Estimates for ideal, clean interfaces

Within surrogate r2SCAN+rVV10, P4/mmm TiAl(101) on Immm LiC(101) (remark: this method failed a lab check: work of separation) is found to have a work of separation of 1.67 J/m².
RuAl(110) in contact with IrO2(100) was studied in surrogate r2SCAN+rVV10 (remark: this method has passed no lab check, and failed one on pairs that react), where its work of separation equals 3.57 J/m².
Within surrogate r2SCAN+rVV10, Cmcm NiB(010) on Fd-3m MgRh2O4(100) (remark: this method failed a lab check: work of separation) is found to have a work of separation of 2.62 J/m².
P63/mmc MgMoN2(0001) on R-3 CaPdF6(01-12) was studied in surrogate r2SCAN+rVV10, where its work of separation equals 5.13 J/m².
Within surrogate r2SCAN+rVV10, P-6m2 WN(10-10) on Pm-3m Cu3Au(100) is found to have a work of separation of 2.58 J/m².
Within surrogate r2SCAN+rVV10, I-42d ZnCN2(110) on Pm-3m Ca3SnO(110) is found to have a work of separation of 1.19 J/m².
R-3m CuAlO2(01-12) on Pnnm FeSe2(010) was studied in surrogate r2SCAN+rVV10, where its work of separation equals 0.5 J/m².
I4/mmm ZrH2(101) on I-42d CuInS2(101) was studied in surrogate r2SCAN+rVV10 (remark: this method failed a lab check: work of separation), where its work of separation equals 1.47 J/m².
Within surrogate r2SCAN+rVV10, Im-3m V(110) on Fd-3m Ge(110) (remark: this method failed a lab check: work of separation) is found to have a work of separation of 3.48 J/m².
Within surrogate r2SCAN+rVV10, Pm-3m HfRu(110) on P-4m2 Ga2AsP(112) [zincblende (110)] (remark: this method failed a lab check: work of separation) is found to have a work of separation of 2.72 J/m².
P21/c Pd7Se2(001) on Cmcm Pd3S(001) was studied in surrogate r2SCAN+rVV10, where its work of separation equals 2.33 J/m².
P6/mmm La10Si8O3(10-10) on Pm-3m HfIr3(111) was studied in surrogate r2SCAN+rVV10, where its work of separation equals 3.46 J/m².
I4/mmm Sr4P2O(001) on C2/m Ga2O3(100) was studied in surrogate r2SCAN+rVV10, where its work of separation equals 0.86 J/m².
R-3m Sr2NBr(10-14) on P-3m1 CaZn2As2(10-11) was studied in surrogate r2SCAN+rVV10, where its work of separation equals 0.9 J/m².
Within surrogate r2SCAN+rVV10, P6/mmm HfB2(11-20) on Cmcm NaAlF4(010) (remark: this method failed a lab check: work of separation) is found to have a work of separation of 1.16 J/m².
Within surrogate r2SCAN+rVV10, Pnnm RuP2(101) on Pnma CsPbBr3(010) is found to have a work of separation of 0.61 J/m².
Within surrogate r2SCAN+rVV10, I4/mcm Nb5Ge3(110) on P6222 NbSi2(10-11) is found to have a work of separation of 3.97 J/m².
Within surrogate r2SCAN+rVV10, R-3m Pt2Te3(0001) on P63/mmc ZrNi3(0001) is found to have a work of separation of 1.86 J/m².
Within surrogate r2SCAN+rVV10, Fd-3m LuRh2(110) on P21/m ZrS3(001) (remark: this method failed a lab check: work of separation) is found to have a work of separation of 2.09 J/m².
Within surrogate r2SCAN+rVV10, R-3m PdCoO2(0001) on Pa-3 CuS2(100) is found to have a work of separation of 3.15 J/m².
P63/mmc Ti(0001) on Fm-3m YB12(111) was studied in surrogate r2SCAN+rVV10, where its work of separation equals 8.39 J/m².
Within surrogate r2SCAN+rVV10, Cmcm Hf3AlN(010) on R-3c Ni3C(01-12) is found to have a work of separation of 5.5 J/m².
Fd-3m ZrMo2(110) on P63/mmc Zn(0001) was studied in surrogate r2SCAN+rVV10, where its work of separation equals 3.32 J/m².
Within surrogate r2SCAN+rVV10, Fd-3m MgCu2(100) on Pm-3n W(110) is found to have a work of separation of 3.92 J/m².
Within surrogate r2SCAN+rVV10, Im-3m V(100) on P213 RuGe(100) (remark: this method failed a lab check: work of separation) is found to have a work of separation of 4.43 J/m².
Fm-3m HfN(100) on Amm2 BaTiO3(010) was studied in surrogate r2SCAN+rVV10 (remark: this method failed a lab check: work of separation), where its work of separation equals 1.94 J/m².
Within surrogate r2SCAN+rVV10, P63/mmc NbSe2(0001) on I4/mcm Zr2Ni(211) is found to have a work of separation of 2.69 J/m².
Within surrogate r2SCAN+rVV10, Fm-3m Ir2P(111) on Fddd TiGe2(111) is found to have a work of separation of 2.98 J/m².
Within surrogate r2SCAN+rVV10, I41/amd YSi2(101) on P4/mmm TiAl(110) is found to have a work of separation of 2.74 J/m².
Within surrogate r2SCAN+rVV10, Im-3m Na(100) on Pn-3m Cu2O(110) (remark: this method failed a lab check: work of separation) is found to have a work of separation of 1.38 J/m².
C2/c Pd5B2(100) on Pna21 ZnSiN2(010) was studied in surrogate r2SCAN+rVV10 (remark: this method failed a lab check: work of separation), where its work of separation equals 2.16 J/m².
I4/mmm Dy2O2Te(102) on I4/mmm BaO2(001) was studied in surrogate r2SCAN+rVV10, where its work of separation equals 0.81 J/m².